1. CsS₅Ta₂ (space group Cmcm, no. 63): ML-r2SCAN+rVV10 Im ε_inter at ħω = 5 eV 5.78
2. Ba₉Ga₂K₃Pd₂ (space group P2/m, no. 10): ML-DFT (r2SCAN) Im ε_inter at ħω = 5 eV 1.99
3. TiCuAgPt (space group F-43m): ML-DFT (r2SCAN) Im ε_inter at ħω = 5 eV 8.6
4. O₈Pt₃ (space group R3̄, no. 148): ML-r2SCAN+rVV10 Im ε_inter at ħω = 5 eV 5.37
5. C12H16AuSe8 (space group P1): ML-r2SCAN+rVV10 Im ε_inter at ħω = 5 eV 2.78
6. CaRu₅Sb (space group P4/mmm, no. 123): ML-DFT (r2SCAN) Im ε_inter at ħω = 5 eV 7.14
7. NiSiTb (space group P6₃/mmc, no. 194): ML-DFT (r2SCAN) Im ε_inter at ħω = 5 eV 8.28
8. AuCuGa₄ (space group P4/mmm, no. 123): ML-DFT (r2SCAN) Im ε_inter at ħω = 5 eV 3.97